A fitted model's guesses.

Calculations on Li2TeCl6 (space group P-31m) with ML-r²SCAN+rVV10 shifted to the HSE06 gap yield an Abbe value of 10.3.

Calculations on Be1 Cl4 Ga1 Tl1 (space group #11) with ML-r²SCAN+rVV10 shifted to the HSE06 gap yield an Abbe value of 22.7.

Calculations on KCeZn2H8 (space group R-3m) with ML-r²SCAN shifted to the HSE06 gap yield an Abbe value of 34.0.

With ML-r²SCAN shifted to the HSE06 gap, we obtain for O3 Rb2 Se1 (space group #12) an Abbe value of 41.9.

With ML-r²SCAN+U shifted to the HSE06 gap, we obtain for MgMn2(VO4)2 (space group C2/c) an Abbe value of 12.4.

With ML-r²SCAN+rVV10 shifted to the HSE06 gap, we obtain for Cl6 Dy1 Na1 Rb2 (space group #15) an Abbe value of 44.9.

With ML-r²SCAN shifted to the HSE06 gap, we obtain for thionyl fluoride (space group #4) an Abbe value of 52.8.

With ML-r²SCAN shifted to the HSE06 gap, we obtain for ordered Ba0.25Ca0.75O (space group #221) an Abbe value of 32.0.

With ML-r²SCAN+rVV10 shifted to the HSE06 gap, we obtain for C11H17N3O4S (space group P-1) an Abbe value of 17.6.

Calculations on Ga4 O8 Ti1 (space group #12) with ML-r²SCAN shifted to the HSE06 gap yield an Abbe value of 30.3.

Calculations on LiLa2RbO2Se2 (space group P-1) with ML-r²SCAN shifted to the HSE06 gap yield an Abbe value of 18.0.

With ML-r²SCAN shifted to the HSE06 gap, we obtain for BaZn(CN2)2 (space group Cmcm) an Abbe value of 29.7.